Values estimated by a neural network for materials that may not exist.

Calculations on Cs2NbNp3O12 in P-1 with ML-DFT-r2SCAN yield a formation energy of -2.94 eV per atom.
Calculations on NiGe(AsO4)2 in C2/c with ML-DFT-r2SCAN yield a mean linear thermal expansion at 300 K of 7.2 ppm/K.
Calculations on the (115) surface of LaY2MgAu4 in Fmmm with ML-RPBE yield an adsorption energy of H by RPBE of -0.41 eV.
With ML-r2SCAN+U, we obtain for CrAlCuO₄ in No. 15 (at 300 K) an isotopically pure lattice thermal conductivity of 10.2 W/(m K).
With ML-r2SCAN+rVV10, we obtain for P6/mmm NbAu₂ (10-10)/Fm-3m barium oxide (100) (remark: this method failed a lab check) a work of separation of 1.90 J/m².
Calculations on a neutral nitrogen-site vacancy in Be₂PN₃ in No. 9 (N-rich) with ML-DFT-r2SCAN yield a formation energy of 4.66 eV.
With ML-r2SCAN+U, we obtain for AgCo₂V₄KTe₂O₁₉ in No. 8 a shear modulus of 34.0 GPa.
With ML-DFT-r2SCAN, we obtain for TlRh₃ in No. 59 a bulk modulus of 188 GPa.
With ML-DFT-r2SCAN, we obtain for the (20-3) surface plane of Sn₃Ga₃AlCa₁₀N₄ in No. 5 a work function of 3.00 eV.
With ML-r2SCAN with HSE06 band edges, we obtain for IrGe on β-Ga2O3(100) (remark: this method failed a lab check) an electron barrier of 0.59 eV.
With ML-RPBE, we obtain for the (001) surface of Zn2PS3 in P21 an adsorption energy of H by RPBE of 0.79 eV.
Calculations on the dilute limit of Al doping in La in No. 194 with ML-DFT-r2SCAN yield a heat of solution from its element of -0.65 eV.
Calculations on H15C22N12Cl in P21 with ML-r2SCAN+rVV10 yield a shear modulus of 4.90 GPa.
With ML-r2SCAN+rVV10, we obtain for SnTl₂Se₃ in No. 2 (remark: without LO-TO splitting) a highest zone-center phonon frequency of 247 cm⁻¹.
With an ML model of the study of a defect (r2SCAN+rVV10, against HSE06's band edges), we obtain for an interstitial hydrogen atom in Ga₈Cd₃Be₈Mn₃Se₁₂S₁₄ in No. 7 (remark: further charges may be stable) a defect's formation energy in mid-gap, under the growth that favours it of 1.76 eV.
With ML-r2SCAN+rVV10, we obtain for Ca₈H₁₆TeO₁₅ in No. 8 a hole mass of 5.8 m_e.
Calculations on amorphous hafnium silicon barium oxide (Si/(Hf+Si+Ba) = 0.1, Ba/(Hf+Si+Ba) = 0.06) with ML-r2SCAN+rVV10 (remark: a learned potential made the glass) yield a Young's modulus of 128 GPa.
With ML-DFT-HSE06, we obtain for As₃O₇F in No. 35 a predicted band gap of 2.67 eV.
With an ML model of a dielectric-dependent hybrid + SOC, we obtain for the strontium zirconate/barium stannate heterojunction on a (001) SrTiO₃ substrate (remark: this method failed a lab check) a hole barrier from the first layer into the second of 0.24 eV.
Calculations on a-SiTaYOx (Si:Ta:Y = 71:24:5) with ML-DFT-r2SCAN (remark: a learned potential made the glass) yield a formation energy of -2.96 eV/atom.
With ML-DFT-HSE06, we obtain for Sn₈MgSrTe₅Se₅ in No. 15 a predicted band gap of 0.55 eV.
Calculations on K6Ir2O9 in Cmcm with ML-DFT-r2SCAN yield a static dielectric constant of 9.5.
Calculations on Be₃Cu₂Te₄ in No. 115 with ML-r2SCAN+rVV10 yield a shear modulus of 38.0 GPa.
Calculations on I-42d silica (110) on a P3₂21 silica (10-10) substrate with ML-r2SCAN+rVV10 with HSE06 band edges yield a valence offset (film less substrate) of -0.22 eV.